Learned estimates of DFT results for materials that may not exist (not first-principles results)

- monoclinic MgTi₂O₂(PO₄)₂ (space group P2₁/c), Hᵢ center, optimal growth conditions for forming the defect: ML-r2SCAN with HSE06 band edges (remark: further charges may be stable) formation energy with Fermi level in mid gap -0.31 eV
- monoclinic Ag₄HgGe₂S₇ (space group Cc), S_Ag center, optimal growth conditions for forming the defect: ML-r2SCAN+rVV10 with HSE06 band edges (remark: further charges may be stable) formation energy with Fermi level in mid gap 1.23 eV
- 6H-Ba₄Ta₂O₉ (space group P6₃/m), Ti_Ta center, optimal growth conditions for forming the defect: ML-r2SCAN with HSE06 band edges (remark: further charges may be stable) formation energy with Fermi level in mid gap 0.04 eV
- ScCuTe2 (space group P3m1), Al on Sc's site, in the growth that favours it most: ML-r2SCAN+rVV10 with HSE06 band edges (remark: further charges may be stable) formation energy with Fermi level in mid gap 0.48 eV
- ScNbO4 (space group P2/c), F on O's site, in the growth that favours it most: ML-r2SCAN with HSE06 band edges (remark: further charges may be stable) formation energy with Fermi level in mid gap -0.85 eV
- YOF (space group P4/nmm), Hf on Y's site, in the growth that favours it most: ML-r2SCAN with HSE06 band edges (remark: further charges may be stable) formation energy with Fermi level in mid gap -0.48 eV
- Mg2GeSiN4 (space group Pmn21), interstitial O: an ML model of the study of a defect (r2SCAN, against HSE06's band edges, with one trapped carrier's self-interaction removed) (remark: further charges may be stable) defect's formation energy in mid-gap, under the growth that favours it 4.47 eV
- Ba2ZrO4 (space group P21/c), interstitial Zr, in the growth that favours it most: ML-r2SCAN with HSE06 band edges (remark: further charges may be stable) formation energy with Fermi level in mid gap -0.56 eV
- tetragonal Ba₃Cd₂Ge₈As₇P₃ (space group P4₂mc), Va_Ge center, optimal growth conditions for forming the defect: ML-r2SCAN with HSE06 band edges (remark: further charges may be stable) formation energy with Fermi level in mid gap 1.26 eV
- TiZnCuKS$_{4}$ (space group Ama2, orthorhombic), K-on-Zn antisite defect, in the growth that favours it most: ML-r2SCAN with HSE06 band edges (remark: further charges may be stable) formation energy with Fermi level in mid gap 1.43 eV
- orthorhombic dicalcium silicate (Ca₂SiO₄) (space group Pnma), F_O center, optimal growth conditions for forming the defect: ML-r2SCAN with HSE06 band edges (remark: further charges may be stable) formation energy with Fermi level in mid gap 0.09 eV
- monoclinic Cd₂Ge₂AsP₃ (space group C2), Alᵢ center: an ML model of the study of a defect (r2SCAN, against HSE06's band edges) (remark: further charges may be stable) defect's formation energy in mid-gap, under the growth that favours it 3.60 eV
- ZrW2O8 (space group P213), Mn on Zr's site, in the growth that favours it most: ML-r2SCAN with HSE06 band edges (remark: further charges may be stable) formation energy with Fermi level in mid gap 1.18 eV
- cubic Be₄B₆O₁₃ (space group I4̄3m), Si_B center, optimal growth conditions for forming the defect: ML-r2SCAN with HSE06 band edges (remark: further charges may be stable) formation energy with Fermi level in mid gap 0.89 eV
- monoclinic Al₁₂Cd₅Ga₈As₂₀Se₅ (space group P2), Mn_Al center, optimal growth conditions for forming the defect: ML-r2SCAN with HSE06 band edges (remark: further charges may be stable) formation energy with Fermi level in mid gap 0.32 eV
- triclinic BaSi₇P₁₀ (space group P1), C_P center, optimal growth conditions for forming the defect: ML-r2SCAN with HSE06 band edges (remark: further charges may be stable) formation energy with Fermi level in mid gap 1.54 eV
- monoclinic Ag₂Al₂TeS₃ (space group C2), Ir_Al center, optimal growth conditions for forming the defect: ML-r2SCAN with HSE06 band edges (remark: further charges may be stable) formation energy with Fermi level in mid gap 2.67 eV
- monoclinic CaZrSi₂O₇ (space group C2), U_O center, optimal growth conditions for forming the defect: ML-r2SCAN with HSE06 band edges (remark: further charges may be stable) formation energy with Fermi level in mid gap 2.64 eV
- tetragonal BaY₂ZnS₅ (space group I4/mcm), Y_Ba center, optimal growth conditions for forming the defect: ML-r2SCAN with HSE06 band edges (remark: further charges may be stable) formation energy with Fermi level in mid gap 0.94 eV
- monoclinic SrHfSnS₅ (space group C2/m), Hᵢ center, optimal growth conditions for forming the defect: ML-r2SCAN+rVV10 with HSE06 band edges (remark: further charges may be stable) formation energy with Fermi level in mid gap 0.39 eV
- monoclinic boron carbide (B₄C) (space group Cm), Niᵢ center: an ML model of the study of a defect (r2SCAN, against HSE06's band edges) (remark: further charges may be stable) defect's formation energy in mid-gap, under the growth that favours it 3.09 eV
- trigonal Ba₂CaO₃ (space group P3̄m1), Hᵢ center: an ML model of the study of a defect (r2SCAN, against HSE06's band edges, with one trapped carrier's self-interaction removed) (remark: further charges may be stable) defect's formation energy in mid-gap, under the growth that favours it 0.26 eV
- rhombohedral lutetium niobate (LuNbO₄) (space group R3̄), N_O center, optimal growth conditions for forming the defect: ML-r2SCAN with HSE06 band edges (remark: further charges may be stable) formation energy with Fermi level in mid gap 2.01 eV
- orthorhombic CuInZrSe₃ (space group Cmcm), Si_Zr center, optimal growth conditions for forming the defect: ML-r2SCAN with HSE06 band edges (remark: further charges may be stable) formation energy with Fermi level in mid gap 1.20 eV